Estimates, from a fitted model

ML-estimated band gap [eV]:
Zn$_{0.35}$Mn$_{0.65}$Se is 2.95
Cs4BiSe7F3 is 1.32
LaAlS3 is 2.93
AuI$_{4}$ is 0.85
Eu$_{3}$Ni$_{2}$O$_{24}$N$_{7}$ is 3.16
Tl$_{7}$P$_{3}$PbS$_{12}$ is 2.09
BaNb$_{2}$V$_{2}$O$_{11}$ is 2.09
BaNb$_{2}$CuO$_{7}$ is 2.38